Formula; Space group; System; Method; Remark; Result
Cr (110) on a KTaO₃ (110) (cubic perovskite type) substrate; -; -; ML-r2SCAN+rVV10 with HSE06 band edges; -; electron barrier height -0.35 eV
(01-1) Tb₂Ca(SO₄)₂(TeO₃)₂ surface; No. 2; from the bulk band edges; ML-HSE; 4f levels left out; E_vac − E_VBM 8.18 eV
CuTe2; P-3m1; -; ML-r2SCAN+rVV10; -; orientation-averaged linear expansion coefficient α(300 K) 17.0 ppm/°C
Ba2O(O2); P4/nmm; -; ML-r²SCAN; without LO-TO splitting; highest phonon wavenumber at q = 0 (without LO–TO splitting) 890 cm^-1
β-Al0.75Ga1.25O3/β-AlGaO3 on β-Al0.5In0.25Ga1.25O3(010); -; -; an ML model of a dielectric-dependent hybrid + SOC; this method failed a lab check; conduction band offset of β-AlGaO₃ with respect to β-Al₀.₇₅Ga₁.₂₅O₃ 0.31 eV
Fr2Cs3AtO6; C2/m; -; ML-r²SCAN; -; effective mass of electrons 0.62 m0
Rb2Zn5P4; Cmcm; interstitial P; ML-HSE; further charges may be stable; E(+/0) - E_VBM 0.38 eV
Li₄Ni₃Mn(VO₄)₄; No. 44; -; ML-r2SCAN+U; without LO-TO splitting; highest phonon wavenumber at q = 0 (without LO–TO splitting) 862 cm^-1